Output of a DFT surrogate (not simulated directly).

a-Te0.51Ba0.3Na0.19O1.415
functional: ML-r2SCAN+rVV10
remark: a learned potential made the glass
Young's modulus of elasticity: 32.6 GPa

lithium nickel oxide (LiNiO2) in P21/c, (1 1 0) surface
functional: ML-r2SCAN+U
IP: 5.09 eV